ML-r2SCAN+rVV10 gives single-layer ZrSe₃/PdBi₂ an unrelaxed work of separation W_sep of 0.64 J/m2.
ML-r2SCAN+rVV10 gives monolayer α-In2Se3 (tetrahedral In down) on Pd(100) an unrelaxed work of separation W_sep of 1.85 J/m2.
ML-r2SCAN+rVV10 predicts that single-layer ZrS₃/Ni (100) has an unrelaxed work of separation W_sep of 3.82 J/m2.
ML-r2SCAN+rVV10 predicts that monolayer MoSSe (Se side down) on TiN(100) has an unrelaxed work of separation W_sep of 0.64 J/m2.
ML-r2SCAN+rVV10 predicts that single-layer GeS/Au (110) has an unrelaxed work of separation W_sep of 1.08 J/m2.
ML-r2SCAN+rVV10 gives single-layer GeSe/Au (110) an unrelaxed work of separation W_sep of 1.11 J/m2.
ML-r2SCAN+rVV10 gives single-layer WS₂/PdBi₂ an unrelaxed work of separation W_sep of 0.34 J/m2.
ML-r2SCAN+rVV10 gives single-layer BiOCl/Bi (011̄2) an unrelaxed work of separation W_sep of 0.24 J/m2.
ML-r2SCAN+rVV10 predicts that single-layer GaTe/ZrC (100) has an unrelaxed work of separation W_sep of 0.44 J/m2.
ML-r2SCAN+rVV10 predicts that single-layer α-In₂Se₃ (tetrahedral In down)/W (111) has an unrelaxed work of separation W_sep of 4.83 J/m2.
ML-r2SCAN+rVV10 gives single-layer InSe/Ti (0001) an unrelaxed work of separation W_sep of 5.13 J/m2.
ML-r2SCAN+rVV10 gives single-layer PdSe₂/Ag (100) an unrelaxed work of separation W_sep of 1.00 J/m2.
ML-r2SCAN+rVV10 gives single-layer PtSe₂/In (101) an unrelaxed work of separation W_sep of 0.56 J/m2.
ML-r2SCAN+rVV10 gives single-layer ZrS₂/TaN (100) an unrelaxed work of separation W_sep of 2.10 J/m2.
ML-r2SCAN+rVV10 gives monolayer PbI2 on Cu3Au(111) an unrelaxed work of separation W_sep of 0.39 J/m2.
ML-r2SCAN+rVV10 predicts that monolayer SnS on Ti(0001) has an unrelaxed work of separation W_sep of 4.99 J/m2.